Learned estimates of DFT results for real and hypothetical materials

Calculations on In2V2MnSr3O9 (P2/m) with ML-DFT (r2SCAN) yield a predicted energy gap of 0.35 eV.
Calculations on Eu5Tm2Ge3BiC (P3m1) with ML-DFT (r2SCAN) yield a shear modulus G of 33.0 GPa.